Estimates, from a fitted model

ML-estimated band gap energy [eV]:
Hf0.36Ti0.64Se2, 0.21
ZnGa0.4In1.6Se4, 2.0
DyP2BiO8 (I41/amd), 4.6
Li₁.₉₈K₀.₀₂SiO₃, 8.0
K1.96Rb0.04PdCl4, 1.9
RbI3, 1.7
Eu(SbO₂)₂, 1.9
K₄Sn₂GeTe₇, 0.9
NaTi₂BiS₆, 1.1
SrTi0.95Hf0.05O3, 3.2
GaSb₀.₃P₀.₇, 1.7
B4H6SnN2O2, 4.3
TeH₃Cl₃O, 3.2
Pb2Al2Se3O2 (P21/c), 2.2
Ni2Fe2Ge4O13, 2.5
K₃NaRe₂O₉, 3.8
Pr₃AsS₅Br₂, 2.5
MnAg2SnS4, 1.9
Cs₃Bi₀.₁₁Sb₁.₈₉Br₉, 2.5
Ni0.75Zn0.25MnO3, 1.6
LaPrS₃ (Pnma), 2.2
Ga0.5Fe0.5O2H, 2.6
Sr2InSbTe5, 1.2
Fe₂W₃O₈, 1.1
RbAs3S5, 2.2
SrLa₃.₈₅Gd₀.₁₅Ti₄Se₁₅, 0.63
CoCuGeS4, 1.1
RbP₀.₉₉V₀.₀₁Se₃, 1.9
Na₂Ti₃S₇, 1.0
CsTaSiS₅ (P1̄), 2.0
LiLaGeS4, 3.2
RbCu₂Cl₃, 4.1